Estimates for ideal, clean interfaces

| Formula | Theory | Remark | W_sep [J m⁻²] |
|---|---|---|---|
| RuAl(110) on top of ZnF2(100) (rutile type) | ML-r²SCAN+rVV10 | this method has passed no lab check, and failed one on pairs that react | 0.94 |
| P-3m1 Hf2N2S(0001) on I4/mmm Ba2PbO4(112) | ML-r²SCAN+rVV10 | - | 1.66 |
| P63/mmc TaS2(0001) on I-42d AgGaS2(101) | ML-r²SCAN+rVV10 | this method failed a lab check: work of separation | 0.39 |
| PtGe2(110) (Pnnm)/ZnAl2O4(110) (Fd-3m) interface | ML-r²SCAN+rVV10 | this method failed a lab check: work of separation | 1.14 |